Estimates from a network trained on simulations for known or invented materials (not calculations):

We ran ML-r2SCAN+rVV10 with HSE06 band edges on tetragonal MoSi2(110) deposited on orthorhombic InSbS3(001) (remark: this method failed a lab check) and found that its electron barrier is 0.36 eV.
We ran an ML model of a dielectric-dependent hybrid + spin-orbit coupling on BaSnO3/SrHfO3 grown on K0.5Ag0.5NbO3(001) (remark: this method failed a lab check) and found that its hole barrier from the first layer into the second is -0.23 eV.
We ran ML-r2SCAN, quasi-harmonic to first order on SrBa3O4 (Pm-3m) and found that its mean linear thermal expansion at 300 K by r2SCAN is 15.8 10⁻⁶/K.
When H4I8ScTl3 (P6_3/mmc, No. 194) is calculated with ML-r2SCAN and r2SCAN+rVV10, the electronic permittivity is 4.93.
When glassy 83SiO2-17SrO (mol%) is calculated with ML-DFT-r2SCAN (remark: a learned potential made the glass), the static dielectric constant is 5.57.
We ran ML-r2SCAN+rVV10 with HSE06 band edges on monolayer PtTe2 on Os(0001) (remark: this method failed a lab check) and found that its electron barrier is 1.02 eV.
We ran ML-r2SCAN+rVV10 with HSE06 band edges on CuZn(110)/MgWO4(−111) and found that its electron barrier is 0.72 eV.
When glassy 71.5SnO2-17.6ZnO-7.3ZrO2-3.6Ga2O3 (mol%) is calculated with ML-r2SCAN+rVV10 (remark: a learned potential made the glass), the Young's modulus is 125 GPa.
We ran ML-r2SCAN+rVV10 on tetragonal AgInSe2(103)/CsCl-type PrHg(100) (remark: this method failed a lab check) and found that its work of separation is 2.51 J/m².
We ran ML-DFT-r2SCAN on the (01-11) surface of ScPd2In2 (P-3m1) and found that its work function is 4.02 eV.
When glassy Te45Se55 is calculated with ML-r2SCAN+rVV10 (remark: a learned potential made the glass), the formation energy is 0.09 eV/atom.
We ran ML-DFT-HSE06 on the F_{Se} defect in tungsten diselenide (WSe2) (P6_3/mmc, No. 194) (remark: further charges may be stable) and found that its transition level above valence band (0/-1) is 1.43 eV.
When Be2VO3(PO4) (Cm) is calculated with ML-DFT-HSE06, the electronic permittivity is 3.26.
When Mn on Ni's site in BaNiTe2 (P3121) (in the growth that favours it most) is calculated with ML-r2SCAN with HSE06 band edges (remark: further charges may be stable), the formation energy with Fermi level in mid gap is 0.27 eV.
We ran ML-DFT-r2SCAN on GaN(0001) with a ZrIr3 overlayer and found that its interface energy is 1.45 J/m².
We ran ML-r2SCAN, quasi-harmonic to first order on Be4Mn2Ti (I4/mmm, No. 139) and found that its mean linear thermal expansion at 300 K by r2SCAN is 10.4 10⁻⁶/K.
We ran ML-r2SCAN+U on CuMgO6Pu (Pc, No. 7) and found that its estimated band gap is 0.64 eV.
When C4H6AgN3O3Te (P-1, No. 2) is calculated with ML-r2SCAN+rVV10, the mean electron mass is 3.6 m_e.
We ran ML-DD-RSH-CAM on La on Ca's site in Ca2BiTaO6 (Fm-3m) (remark: further charges may be stable) and found that its transition level above valence band (+1/0) is 3.80 eV.
We ran ML-r2SCAN with HSE06 band edges on the V_{Ga} defect in calcium gallate (CaGa2O4) (Fddd, No. 70) (in the growth that favours it most) (remark: further charges may be stable) and found that its formation energy with Fermi level in mid gap is 4.47 eV.
When glassy Te40Ge30S30 is calculated with ML-r2SCAN with HSE06's shift (remark: a learned potential made the glass; this method failed a lab check), the estimated Tauc gap is 0.78 eV.
When Ba6S2Se3Te (C2/m, No. 12) is calculated with ML-r2SCAN+rVV10, the energy of formation is -2.35 eV/atom.
We ran ML-r2SCAN+rVV10 on BaLaAlTe4 (P21/m) and found that its mean electron mass is 0.52 m_e.
We ran ML-r2SCAN+rVV10 on Se6F16Cl2N2O3 (P21) and found that its mean electron mass is 11.8 m_e.
We ran ML-r2SCAN with HSE06 band edges on IrGe on Ge(110) (remark: this method failed a lab check) and found that its electron barrier is 0.68 eV.
When Al2HfMoZn4 (R3m, No. 160) is calculated with ML-DFT-r2SCAN, the shear modulus is 79 GPa.
When a film of Ir3Al on amorphous HfO2 is calculated with ML-DFT-r2SCAN (remark: a learned potential made the glass), the unrelaxed work of separation is 2.59 J/m².
When a film of amorphous Tm2O3 on monolayer WSe2 is calculated with ML-r2SCAN with hybrid band edges (remark: a learned potential made the glass; this method failed a lab check; 4f levels left out), the electron barrier is 2.48 eV.
We ran ML-r2SCAN+U on Sn2CoYO5 (Cmc21) and found that its bulk modulus is 57 GPa.
When C2/m SrBi2O4(100) on F-43m AlAs(110) is calculated with ML-r2SCAN+rVV10 with HSE06 band edges, the valence offset (film less substrate) is -1.78 eV.
When the (12-1) facet of sodium yttrium orthosilicate (NaYSiO4) (P2_1/c, No. 14) is calculated with ML-DFT-r2SCAN, the surface energy is 1.07 J/m2.
We ran ML-r2SCAN+rVV10 on glassy 87WO3-9Nb2O5-4Ta2O5 (mol%) (remark: a learned potential made the glass) and found that its formation energy is -2.32 eV/atom.